| compound | space group | theory | Debye temperature from the mean phonon frequency [K] |
|---|---|---|---|
| AlYSe₃ | Cmcm | ML-r²SCAN+rVV10 | 326 |
| Mg3NbAlN2 | Fm-3m | ML-r²SCAN | 601 |
| ZnCoTi | P4mm | ML-r²SCAN | 372 |
| Rb3Tb2F9 | R-3c | ML-r²SCAN+rVV10 | 377 |
| Cd2GaNbO6 | P21/c | ML-r²SCAN+rVV10 | 619 |
| ordered B₂₂P₄Se₁.₅S₁.₅ | P1̄ | ML-r²SCAN+rVV10 | 1169 |
| CoBaTeO₆ | P312 | ML-r²SCAN | 726 |
| bismuth(III) sulfide | P2₁/m | ML-r²SCAN | 282 |
| NiCuMgSrO₄ | Cmc2₁ | ML-r²SCAN | 606 |
| Ba2Cu2P2Te2O13 | C2/c | ML-r²SCAN | 749 |
| SbGaS₃ | R3m | ML-r²SCAN+rVV10 | 360 |
| Ni₆Mn₃Zr | P1̄ | ML-r²SCAN | 362 |
| Al₂Sr₆N | P2/m | ML-r²SCAN | 254 |
| Zn₈Al₁₄SeS₂₈ | Cc | ML-r²SCAN | 500 |
| Eu2YTaO6 | P21/c | ML-r²SCAN | 552 |
| SiH₃₂C₁₆N₄ | I4̄ | ML-r²SCAN | 2153 |
| YLa₂Ge₆N₁₁ | P4bm | ML-r²SCAN | 767 |
| LaSc2Ga2N5 | Cmcm | ML-r²SCAN | 668 |
| CdTiSi3O9 | P21/m | ML-r²SCAN | 932 |
| Mg6GeO8 | Pc | ML-r²SCAN | 782 |
| Ta₃MnBi₁₂O₂₈ | P1 | ML-r²SCAN | 550 |
| Ga₂SbN | I4̄2d | ML-r²SCAN | 463 |
| Rb4PuF10 | P4/m | ML-r²SCAN | 381 |
| WMnSr₂O₆ | P1̄ | ML-r²SCAN+U | 586 |
| Mn3TiO8 | P63mc | ML-r²SCAN+U | 831 |
| Ba₃AsSn₂O₈ | P1 | ML-r²SCAN+U | 518 |
| MoRb₂O₂F₄ | P1̄ | ML-r²SCAN | 520 |
| europium difluoride | Pnma | ML-r²SCAN | 380 |
| tantalum monosulfide | Fm3̄m | ML-r²SCAN | 403 |
| CrSbO₄F | C2/c | ML-r²SCAN+U | 744 |
| Zn₂CuO₃ | Cc | ML-r²SCAN | 587 |
| Zn₂Cd₂KAs₂P | R3̄m | ML-r²SCAN+rVV10 | 267 |